Rough figures, taken from calculations and perturbed at random

* corundum (Al2O3), complex of Y at a site normally held by Al and a vacancy left by a missing Al atom at nearest-neighbour separation: approximate HSE06 (remark: Y_Al–v_Al can rearrange into a lower defect) ε(-1/-3) above the valence band maximum 1.78 eV